Surrogate-model predictions

{"formula": "film of Rh(111) on δ-NbN(100)", "xc": "ML-estimated r²SCAN+rVV10", "work of separation W_sep [J m⁻²]": 3.7}
{"formula": "Pbam Y4C5(010) on Im-3m K(100)", "xc": "ML-estimated r²SCAN+rVV10", "work of separation W_sep [J m⁻²]": 0.8}
{"formula": "film of YNi2(100) on NbAs2(20-1)", "xc": "ML-estimated r²SCAN+rVV10", "work of separation W_sep [J m⁻²]": 3}
{"formula": "film of Ir(110) on LiO(0001)", "xc": "ML-estimated r²SCAN+rVV10", "remark": "this method failed a lab check: work of separation", "work of separation W_sep [J m⁻²]": 1.2}
{"formula": "film of Cu2SnTe3(010) on tetragonal PbTiO3(100)", "xc": "ML-estimated r²SCAN+rVV10", "remark": "this method failed a lab check: work of separation", "work of separation W_sep [J m⁻²]": 0.4}
{"formula": "film of TiSi2(010) [Cmcm] on Ta5B6(010)", "xc": "ML-estimated r²SCAN+rVV10", "work of separation W_sep [J m⁻²]": 4.7}
{"formula": "film of NbRh3(100) on Ba2SnO4(001)", "xc": "ML-estimated r²SCAN+rVV10", "remark": "this method failed a lab check: work of separation", "work of separation W_sep [J m⁻²]": 1.3}
{"formula": "Fd-3m TiW(100) [bcc (100)] on I4/mcm Ta2Si(211)", "xc": "ML-estimated r²SCAN+rVV10", "work of separation W_sep [J m⁻²]": 4.2}
{"formula": "Mo(110)/SrF2(111)", "xc": "ML-estimated r²SCAN+rVV10", "remark": "this method failed a lab check: a work of adhesion's change between two substrates", "work of separation W_sep [J m⁻²]": 0.6}
{"formula": "R-3m Th3N4(01-15) on R-3m NaErS2(0001)", "xc": "ML-estimated r²SCAN+rVV10", "work of separation W_sep [J m⁻²]": 0.6}
{"formula": "film of V3Ge(100) on ThGe(100)", "xc": "ML-estimated r²SCAN+rVV10", "work of separation W_sep [J m⁻²]": 2.5}
{"formula": "film of SrMoO4(101) on TcP3(100)", "xc": "ML-estimated r²SCAN+rVV10", "work of separation W_sep [J m⁻²]": 0.5}
{"formula": "film of cubic GaN(110) on TiO2(100) [P42/mnm]", "xc": "ML-estimated r²SCAN+rVV10", "work of separation W_sep [J m⁻²]": 0.6}
{"formula": "film of Co2FeAl(110) on CdGeAs2(100)", "xc": "ML-estimated r²SCAN+rVV10", "remark": "this method failed a lab check: work of separation", "work of separation W_sep [J m⁻²]": 2.4}
{"formula": "CoAl(110)/C49-type TiSi2(001)", "xc": "ML-estimated r²SCAN+rVV10", "remark": "this method has passed no lab check, and failed one on pairs that react", "work of separation W_sep [J m⁻²]": 3.4}
{"formula": "film of Ni2In3(0001) on Tb2O2Te(103)", "xc": "ML-estimated r²SCAN+rVV10", "remark": "this method failed a lab check: work of separation", "work of separation W_sep [J m⁻²]": 0.9}
{"formula": "film of Ru2Si(010) on NaN3(01-12)", "xc": "ML-estimated r²SCAN+rVV10", "remark": "this method failed a lab check: work of separation", "work of separation W_sep [J m⁻²]": 0.8}
{"formula": "film of Pd13Te3(111) on ScB2(0001)", "xc": "ML-estimated r²SCAN+rVV10", "work of separation W_sep [J m⁻²]": 4.3}
{"formula": "film of hexagonal La(0001) on Fe(110)", "xc": "ML-estimated r²SCAN+rVV10", "work of separation W_sep [J m⁻²]": 3.1}
{"formula": "film of Nb2Se3(10-1) on HfB12(100)", "xc": "ML-estimated r²SCAN+rVV10", "work of separation W_sep [J m⁻²]": 1}
{"formula": "film of Ir3Si4(100) on Ca2PI(0001)", "xc": "ML-estimated r²SCAN+rVV10", "remark": "this method failed a lab check: work of separation", "work of separation W_sep [J m⁻²]": 0.4}
{"formula": "In(101)/MoB(112)", "xc": "ML-estimated r²SCAN+rVV10", "remark": "this method has passed no lab check, and failed one on pairs that react", "work of separation W_sep [J m⁻²]": 2.1}
{"formula": "film of fcc Co(111) on Fe(100)", "xc": "ML-estimated r²SCAN+rVV10", "work of separation W_sep [J m⁻²]": 4.7}
{"formula": "film of bcc W(110) on Ag(100)", "xc": "ML-estimated r²SCAN+rVV10", "work of separation W_sep [J m⁻²]": 3.1}
{"formula": "film of CaCN2(11-20) on Bi2Te2S(0001)", "xc": "ML-estimated r²SCAN+rVV10", "work of separation W_sep [J m⁻²]": 0.3}
{"formula": "film of RbI(100) on Ca4Bi2O(001)", "xc": "ML-estimated r²SCAN+rVV10", "work of separation W_sep [J m⁻²]": 0.2}
{"formula": "film of MoN(11-20) on K2SiF6(111)", "xc": "ML-estimated r²SCAN+rVV10", "remark": "this method failed a lab check: work of separation", "work of separation W_sep [J m⁻²]": 0.6}
{"formula": "R-3c Al2O3(0001) on Fm-3m PbF2(111)", "xc": "ML-estimated r²SCAN+rVV10", "work of separation W_sep [J m⁻²]": 1.3}
{"formula": "film of LaMg3(110) on Ti2InN(0001)", "xc": "ML-estimated r²SCAN+rVV10", "work of separation W_sep [J m⁻²]": 2.8}
{"formula": "film of MnPt(101) on tetragonal PbTiO3(100)", "xc": "ML-estimated r²SCAN+rVV10", "remark": "this method failed a lab check: work of separation", "work of separation W_sep [J m⁻²]": 1.5}
{"formula": "film of Si(100) on BaSe(100)", "xc": "ML-estimated r²SCAN+rVV10", "work of separation W_sep [J m⁻²]": 0.7}
{"formula": "film of hexagonal Co(10-11) on Sb(01-15)", "xc": "ML-estimated r²SCAN+rVV10", "work of separation W_sep [J m⁻²]": 2.1}